# Machine-learning estimates for materials that may not exist (not simulated directly)

ZrIr3 on InGaAs2(001) by ML-r²SCAN => interface energy E_int 0.7 J/m²
PbHfO3/SrHf0.25Sn0.75O3 on SrTiO3(001) by an ML model of a dielectric-dependent hybrid+SOC (remark: this method failed a lab check) => valence band offset of PbHfO3 with respect to SrHf0.25Sn0.75O3 1.6 eV
hexagonal Fe2O2S [P63/mmc, #194], O and S on each other's sites, charge: 0 by ML-r²SCAN => antisite pair formation energy (nearby sites) 2.6 eV
monoclinic Au3YO3 [C2, #5] by ML-r²SCAN => heat of formation -1.4 eV per atom
a-Sn40Ge27As33 by ML-r2SCAN+rVV10 (remark: a learned potential made the glass) => energy of formation ΔEf 0.1 eV per atom
monoclinic GeSn2O6 [C2/m, #12], (10-1) face by ML-r2SCAN+U => ionization energy 7.8 eV
a-Te0.89Mg0.08Sc0.03O0.993N0.608 by ML-HSE (remark: a learned potential made the glass) => estimated gap with tail states 2.6 eV
amorphous Fe52Hf25Nb23 oxide by ML-r2SCAN+rVV10 (remark: a learned potential made the glass) => energy of formation ΔEf -2.8 eV per atom
tetragonal Sc2O2Se [I4/mmm, #139], (001) face by ML-r²SCAN => ionization energy 6.6 eV
triclinic Nb2Gd4O11 [P-1, #2], (110) face, from the bulk band edges by ML-r²SCAN => ionization energy 6.0 eV
BaSrWO5 [Pnma] by ML-r²SCAN => estimated bandgap 3.2 eV
triclinic ZnNaCsS2 [P-1, #2] by ML-r2SCAN+rVV10 => heat of formation -1.2 eV per atom
orthorhombic Si2Se3 [Pnma, #62], T/K = 300 by ML-r2SCAN+rVV10 => isotope-pure lattice thermal conductivity (LTC) 3 W/(m·K)
ZrOs contact on O-terminated diamond(111) by ML-r2SCAN with HSE06 band edges (remark: this method failed a lab check) => n-type SBH 4.0 eV
Fm-3m PrN(100) on R-3m Bi2Te3(0001) by ML-r2SCAN+rVV10 with HSE06 band edges (remark: 4f levels left out) => valence band offset of PrN with respect to Bi2Te3 0.8 eV
Al3Sc(111)/GeO2(101) (rutile type) interface by ML-r2SCAN+rVV10 with HSE06 band edges => n-type SBH 0.3 eV
Mg20Ta6Nb4S45 [Pm] by ML-HSE => static dielectric constant κ 16
amorphous SiO2/HfO2 with a mixed-oxide dipole layer (75% Nd, 25% Lu) by ML-r²SCAN (remark: a learned potential made the glass; this method failed a lab check; the HfO2 is largely crystalline) => Vt shift -0.50 V
β-Al0.5In0.25Ga1.25O3/β-Al1.25In0.5Ga0.25O3 heterojunction on a (001) β-Ga2O3 substrate by an ML model of a dielectric-dependent hybrid+SOC (remark: this method failed a lab check) => valence band offset of β-Al0.5In0.25Ga1.25O3 with respect to β-Al1.25In0.5Ga0.25O3 0.2 eV
rhombohedral SnCrCaPoI5 [R3, #146] by ML-r2SCAN+rVV10 => shear modulus 8 GPa
orthorhombic HfO5C2 [Pnna, #52] by ML-r²SCAN => electron band mass 1.9 m_0
Zr(0001)/single-layer WSe2 contact by ML-r2SCAN+rVV10 => unrelaxed work of adhesion 1.8 J/m²
Nb10As3N [P21], (001) surface by ML-RPBE => RPBE ΔE_ads(*N) -2.1 eV
amorphous HfSiO4 with a crystalline Re3Ni metal gate by ML-r²SCAN (remark: a learned potential made the glass) => unrelaxed W_sep 1.3 J/m²